Pt$_2$MgSc (Cmmm) by ML-DFT (r2SCAN) => ω$_p$ 6.4 eV